the GaSb–AlxGa1−xSb (x = 0.9375) heterointerface, coherently strained to (001)-oriented InAs was studied in ML-HSE06+SOC (remark: this method failed a lab check), where its valence band offset (GaSb relative to Al0.9375Ga0.0625Sb) equals 0.42 eV.